Estimated by a model fitted to DFT

estimated r2SCAN+rVV10 run on Mo₃Ge(100) (Pm-3n)/SrTe(100) (Fm-3m) stack (remark: this method failed a lab check: work of separation) finished: work of separation = 1.31 J/m^2
estimated r2SCAN+rVV10 run on P4/mmm TlAlF4(001) on P21/c Sr2B2O5(001) finished: work of separation = 0.54 J/m^2
estimated r2SCAN+rVV10 run on Y₄C₅(010) (Pbam)/SrCaSn(100) (Pnma) stack (remark: this method failed a lab check: work of separation) finished: work of separation = 1.24 J/m^2
estimated r2SCAN+rVV10 run on Si₃N₄(10-10) (P31c)/ZnSnP₂(110) (I-42d) stack finished: work of separation = 1.5 J/m^2
estimated r2SCAN+rVV10 run on SrTiO₃(110) (Pm-3m)/LiZnP(110) (F-43m) stack finished: work of separation = 1.35 J/m^2
estimated r2SCAN+rVV10 run on Ni(110) (Fm-3m)/ZrN(100) (Fm-3m) stack finished: work of separation = 2.87 J/m^2
estimated r2SCAN+rVV10 run on Ba(110)–YF₃(111) interface (remark: this method failed a lab check: a work of adhesion's change between two substrates) finished: work of separation = 0.75 J/m^2
estimated r2SCAN+rVV10 run on RuP₂(010) (Pnnm)/Ba₃MgNb₂O₉(0001) (P-3m1) stack finished: work of separation = 0.64 J/m^2
estimated r2SCAN+rVV10 run on TiRu(111) (Pm-3m)/Pt(111) (Fm-3m) stack finished: work of separation = 5.3 J/m^2
estimated r2SCAN+rVV10 run on P4/mmm SrNb4O6(001) on Fd-3m Fe3O4(100) finished: work of separation = 1.99 J/m^2
estimated r2SCAN+rVV10 run on YI₃(0001) (R-3)/YOF(01-12) (R-3m) stack finished: work of separation = 0.25 J/m^2
estimated r2SCAN+rVV10 run on MgAu(110) (Pm-3m)/Ti₃Se₄(10-10) (P6₃/m) stack finished: work of separation = 1.07 J/m^2
estimated r2SCAN+rVV10 run on TiAl(101) (P4/mmm)/Ni₃Si(100) (Pm-3m) stack finished: work of separation = 5.22 J/m^2
estimated r2SCAN+rVV10 run on Na(110)–YF₃(111) interface (remark: this method failed a lab check: a work of adhesion's change between two substrates) finished: work of separation = 0.6 J/m^2
estimated r2SCAN+rVV10 run on Ni₃N(10-11) (P6₃22)/NbN(10-10) (P-6m2) stack finished: work of separation = 3.09 J/m^2
estimated r2SCAN+rVV10 run on Ce(111)–Ta-terminated TaB₂(0001) interface (remark: this method has passed no lab check, and failed one on pairs that react) finished: work of separation = 3.64 J/m^2